{"compound": "MgSi7P2", "space_group": "I-4m2", "method": "ML-DFT-r2SCAN", "static εr": 12}
{"compound": "Sc2Ti3As2O12", "space_group": "P-1", "method": "ML-DFT-HSE06", "static εr": 19}
{"compound": "C12H12F4I2N2", "space_group": "P1", "method": "ML-DFT-r2SCAN", "static εr": 3.9}
{"compound": "Ca18NiTi8O36", "space_group": "Fmmm", "method": "ML-DFT-r2SCAN", "static εr": 43}
{"compound": "clinopyroxene NaMnGe2O6", "method": "ML-r2SCAN+U and HSE06", "static εr": 9}
{"compound": "LiLa2YTa2O8F4", "space_group": "C2/c", "method": "ML-DFT-r2SCAN", "static εr": 17}
{"compound": "Cd14SnB2S19", "space_group": "P-3m1", "method": "ML-r2SCAN+rVV10", "static εr": 17}
{"compound": "La3BiO6", "space_group": "P2_1/m", "method": "ML-DFT-r2SCAN", "static εr": 29}
{"compound": "K2Cd2Al(PO4)3", "space_group": "P2", "method": "ML-DFT-r2SCAN", "static εr": 7}
{"compound": "AgScTe2", "space_group": "I-42d", "method": "ML-r2SCAN and r2SCAN+rVV10", "static εr": 10}
{"compound": "RuW18S35", "space_group": "P3m1", "method": "ML-DFT-r2SCAN", "static εr": 11}
{"compound": "CsNa(NH2)2", "space_group": "P6_222", "method": "ML-DFT-r2SCAN", "static εr": 9}
{"compound": "YNbO4", "space_group": "P-1", "method": "ML-r2SCANh", "static εr": 17}
{"compound": "KInO2", "space_group": "P63/mmc", "method": "ML-DFT-r2SCAN", "static εr": 10}
{"compound": "Al2V2O7", "space_group": "Cm", "method": "ML-r2SCAN+U and HSE06", "static εr": 18}
{"compound": "Hf3SeS5", "space_group": "P31m", "method": "ML-r2SCAN+rVV10", "static εr": 27}
{"compound": "KAg2SbS4", "space_group": "P3_221", "method": "ML-DFT-r2SCAN", "static εr": 10}
{"compound": "Mo3SeS2I3Cl6", "space_group": "I4/m", "method": "ML-r2SCAN+U+rVV10 and HSE06", "static εr": 7}
{"compound": "Cu2MgTe2", "space_group": "P-3m1", "method": "ML-DFT-r2SCAN", "static εr": 19}
{"compound": "Ag2GaAlO4", "space_group": "C2/m", "method": "ML-DFT-r2SCAN", "static εr": 10}
{"compound": "Na6Zn3Sn3Bi2P4", "space_group": "P-1", "method": "ML-r2SCAN and r2SCAN+rVV10", "static εr": 20}
{"compound": "Yb3MnO6", "space_group": "P-1", "method": "ML-r2SCAN+U, with HSE06's ε∞", "static εr": 16}
{"compound": "Sr2CaIn2P4", "space_group": "C2/m", "method": "ML-DFT-r2SCAN", "static εr": 20}
{"compound": "K5Hf6Zr4Sb5S30", "space_group": "C2/m", "method": "ML-r2SCAN and r2SCAN+rVV10", "static εr": 21}
{"compound": "UReO6", "space_group": "P2_1/m", "method": "ML-DFT-r2SCAN", "static εr": 17}
{"compound": "InCoWO6", "space_group": "P-4", "method": "ML-DFT-r2SCAN", "static εr": 28}
{"compound": "Ca3Gd3Zr2Au9O25", "space_group": "P-1", "method": "ML-DFT-r2SCAN", "static εr": 14}
{"compound": "BaV4O11", "space_group": "Cm", "method": "ML-r2SCAN+U and HSE06", "static εr": 26}
{"compound": "Ba3Sc4O9", "space_group": "R-3", "method": "ML-DFT-r2SCAN", "static εr": 28}
{"compound": "CuZn2O3", "space_group": "P2/m", "method": "ML-DFT-r2SCAN", "static εr": 12}
{"compound": "AgGa4P3Se2", "space_group": "P1", "method": "ML-r2SCAN and r2SCAN+rVV10", "static εr": 11}
{"compound": "LiPr4CuO8", "space_group": "Cmmm", "method": "ML-DFT-r2SCAN", "static εr": 26}